Learned estimates of DFT results for known or invented materials (not calculations).

With ML-HSE06+SOC, we obtain for AlSb/AlAs0.0625Sb0.9375 on InAs(110) (remark: this method failed a lab check) an electron barrier from the first layer into the second of 0.0 eV.